Estimates, from a fitted model

# ML-estimated band gap [eV]
C22H18O1.5Se0.5, 2.30
Cd0.1In0.9As0.96Te0.04, 0.53
CSe2IN2, 2.37
Cs3ZnB5O10, 5.10
Ba5Na2W3O15 (P63mc), 3.80
Mg3Sb1.4As0.6, 0.79
Ba4Bi3S8Cl, 1.43
La3AsO7 (Cmcm), 4.66
Ba2SiSe1.8O0.2S2, 3.28
Hg3Te1.4Se0.6ClBr (C2), 2.29
Li2.7P0.8Se0.2, 2.44
LiSnGaS4, 2.99
YO1.35Se0.05H0.2 (Fm-3m), 4.40
SrZnInGeN, 0.69
Ba3.5Te1.5Bi2O10, 2.35
KZr0.13W1.87Se6, 1.18